Estimated by a model fitted to DFT

With ML-predicted r²SCAN+rVV10, we obtain for an orthorhombic Si2N2O(110)/cubic C(111) stack a separation work of 2.63 J/m².
With ML-predicted r²SCAN+rVV10, we obtain for a cubic TiIr3(111)/hexagonal Ti3Se4(10-10) stack a separation work of 2.34 J/m².
Calculations on a tetragonal TaTe4(100)/cubic TaIr3(111) stack with ML-predicted r²SCAN+rVV10 yield a separation work of 1.83 J/m².
Calculations on a tetragonal ZrH2(101)/tetragonal Bi2O2Se(101) stack with ML-predicted r²SCAN+rVV10 (remark: this method failed a lab check: work of separation) yield a separation work of 0.93 J/m².
With ML-predicted r²SCAN+rVV10, we obtain for a cubic NbIr3(111)/cubic Pt(110) stack a separation work of 4.66 J/m².
With ML-predicted r²SCAN+rVV10, we obtain for a cubic LaRh2(100)/rhombohedral LaAlO3(01-12) stack (remark: this method failed a lab check: work of separation) a separation work of 3.07 J/m².
With ML-predicted r²SCAN+rVV10, we obtain for I4/mcm CuAl2(110) on P6/mmm LaGa2(10-11) a separation work of 1.96 J/m².
With ML-predicted r²SCAN+rVV10, we obtain for a cubic Ir2P(110)/cubic NiAl(110) stack a separation work of 4.12 J/m².
With ML-predicted r²SCAN+rVV10, we obtain for a tetragonal FePd(101)/monoclinic Gd3BiO3(100) stack (remark: this method failed a lab check: work of separation) a separation work of 2.11 J/m².
Calculations on TiAl(101)/TiSi2(010) (C49 structure) with ML-predicted r²SCAN+rVV10 (remark: this method has passed no lab check, and failed one on pairs that react) yield an ideal work of separation (W_sep) of 3.69 J/m².
Calculations on La(111)/SrMoO4(112) (scheelite structure) with ML-predicted r²SCAN+rVV10 (remark: this method failed a lab check: a work of adhesion's change between two substrates) yield an ideal work of separation (W_sep) of 1.69 J/m².
Calculations on Pd(111)/TiC(110) (rock salt structure) with ML-predicted r²SCAN+rVV10 (remark: this method has passed no lab check, and failed one on pairs that react) yield an ideal work of separation (W_sep) of 4.36 J/m².